Q: What does ML-r2SCAN give for Ba2CaGeSO10 (P-31c, no. 163)?
A: The hole mass is 3.5 m_e.